Surrogate-model predictions

## NaErS2(10-14) covered by NdCd(110)
ML-predicted r2SCAN+rVV10 results
remark: this method failed a lab check: work of separation
interfacial work of separation: 1.24 J m-2

## Ir2Si(100) covered by ruthenium(10-10)
ML-predicted r2SCAN+rVV10 results
interfacial work of separation: 5.08 J m-2

## zinc(0001)–rock salt-structured scandium nitride (001) interface
ML-predicted r2SCAN+rVV10 results
remark: this method failed its lab check
interfacial work of separation: 1.1 J m-2

## niobium arsenide (101) covered by tantalum triselenide (10-1)
ML-predicted r2SCAN+rVV10 results
interfacial work of separation: 1.43 J m-2

## Im-3m Nb(110) on R-3 CaSnO3(10-14)
ML-predicted r2SCAN+rVV10 results
remark: this method failed a lab check: work of separation
interfacial work of separation: 2.83 J m-2

## I-4 Zr3Te(110) on Cmce CoGe2(201)
ML-predicted r2SCAN+rVV10 results
interfacial work of separation: 4.68 J m-2

## indium phosphide (111)B covered by tantalum diboride (0001)
ML-predicted r2SCAN+rVV10 results
remark: this method failed a lab check: work of separation
interfacial work of separation: 3.65 J m-2

## titanium dioxide (112) [I4_1/amd] covered by YbIn(100)
ML-predicted r2SCAN+rVV10 results
remark: this method failed a lab check: work of separation
interfacial work of separation: 2.09 J m-2

## yttrium(0001)–X1 oxyorthosilicate-structured lanthanum oxyorthosilicate (−101) interface
ML-predicted r2SCAN+rVV10 results
remark: this method failed a lab check: a work of adhesion's change between two substrates
interfacial work of separation: 1.49 J m-2

## Pbcn Rh2O3(010) on P63/mmc LiO(11-20)
ML-predicted r2SCAN+rVV10 results
interfacial work of separation: 2.29 J m-2

## AgMg(110) on TiC(110) (rock salt structure)
ML-predicted r2SCAN+rVV10 results
remark: this method has passed no lab check, and failed one on pairs that react
interfacial work of separation: 2.69 J m-2

## titanium disilicide (010) [Cmcm] covered by Ru2Si(001)
ML-predicted r2SCAN+rVV10 results
interfacial work of separation: 4.02 J m-2